Properties predicted by machine learning for known or invented materials

Mg3(BO3)2 in Pnnm, Mg migration by the vacancy mechanism, charge: 2, path: the easiest
functional: ML-r²SCAN+U on a learned potential's paths
diffusion energy barrier: 1.2 eV

Sr2MgWO6 in P21/c, O migration by the vacancy mechanism, charge: -2, path: the easiest
functional: ML-HSE06 on a learned potential's paths
diffusion energy barrier: 1.0 eV

Cu3In3S in Fd-3m, vacancy-mediated copper self-diffusion, path: the easiest
functional: ML-r²SCAN on a learned potential's paths
diffusion energy barrier: 0.6 eV

Au2IrCa8 in Cm, interstitial gold diffusion, path: the easiest
functional: ML-r²SCAN on a learned potential's paths
diffusion energy barrier: 0.6 eV

Ba3Sr3Ga4O12 in P2/m, Sr migration by the vacancy mechanism, charge: 2, path: the easiest
functional: ML-r²SCAN on a learned potential's paths
diffusion energy barrier: 1.8 eV

CuCo2V in Fm-3m, vacancy-mediated vanadium self-diffusion, path: the easiest
functional: ML-r²SCAN on a learned potential's paths
diffusion energy barrier: 1.6 eV

VNi2O4 in I4/mmm, vacancy-mediated oxygen self-diffusion, ion charge: -2, path: the easiest
functional: ML-r²SCAN+U on a learned potential's paths
diffusion energy barrier: 0.7 eV

MgCdS2 in P-4m2, Cd migration by the interstitial mechanism, charge: 1, path: the easiest
functional: ML-HSE06 on a learned potential's paths
diffusion energy barrier: 0.6 eV

BiTi3Tm3O12 in Pc, vacancy-mediated oxygen self-diffusion, ion charge: 2, path: the easiest
functional: ML-r²SCAN on a learned potential's paths
diffusion energy barrier: 0.7 eV

ordered Ge0.75Sn0.25 in Pm-3m, interstitial germanium diffusion, ion charge: 1, path: the easiest
functional: ML-HSE06 on a learned potential's paths
diffusion energy barrier: 0.2 eV

GaAl3NdP9 in R3c, interstitial aluminum diffusion, ion charge: 3, path: the easiest
functional: ML-HSE06 on a learned potential's paths
diffusion energy barrier: 1.1 eV

Hg2WMoO8 in Pc, O migration by the vacancy mechanism, charge: -2, path: the easiest
functional: ML-r²SCAN on a learned potential's paths
diffusion energy barrier: 0.7 eV

WAgTa3Hf2La2O18 in P3, interstitial tantalum diffusion, ion charge: 2, path: the easiest
functional: ML-HSE06 on a learned potential's paths
diffusion energy barrier: 2.0 eV

In3Ba in P63/mmc, vacancy-mediated indium self-diffusion, path: the easiest
functional: ML-r²SCAN on a learned potential's paths
diffusion energy barrier: 0.4 eV

YSb3Te6 in R-3m, interstitial yttrium diffusion, ion charge: 3, path: the easiest
functional: ML-HSE06 on a learned potential's paths
diffusion energy barrier: 1.1 eV

Ba14LiSm7Cu7O32 in P21, Ba migration by the vacancy mechanism, charge: 2, path: the easiest
functional: ML-HSE06 on a learned potential's paths
diffusion energy barrier: 1.4 eV

Sc3Au2Zn in P-3m1, Au migration by the interstitial mechanism, path: the easiest
functional: ML-r²SCAN on a learned potential's paths
diffusion energy barrier: 0.5 eV

Ti7ZrSr8O24 in I4mm, vacancy-mediated oxygen self-diffusion, ion charge: -2, path: the easiest
functional: ML-r²SCAN on a learned potential's paths
diffusion energy barrier: 0.6 eV

Sn4Mn2CaO12 in P4/n, vacancy-mediated calcium self-diffusion, ion charge: 2, path: the easiest
functional: ML-r²SCAN+U on a learned potential's paths
diffusion energy barrier: 3.3 eV

Nb3Ni in Pm-3n, Nb migration by the vacancy mechanism, path: the easiest
functional: ML-r²SCAN on a learned potential's paths
diffusion energy barrier: 0.5 eV

ZrB in Pnma, B migration by the vacancy mechanism, path: the easiest
functional: ML-r²SCAN on a learned potential's paths
diffusion energy barrier: 2.0 eV

RaMoP2O8 in P-1, vacancy-mediated radium self-diffusion, ion charge: 2, path: the easiest
functional: ML-r²SCAN+U on a learned potential's paths
diffusion energy barrier: 1.8 eV

SrZnAl2S5 in P21212, S migration by the vacancy mechanism, charge: -2, path: the easiest
functional: ML-HSE06 on a learned potential's paths
diffusion energy barrier: 1.0 eV

La4SiSe2S in P2/m, vacancy-mediated sulfur self-diffusion, path: the easiest
functional: ML-r²SCAN on a learned potential's paths
diffusion energy barrier: 2.9 eV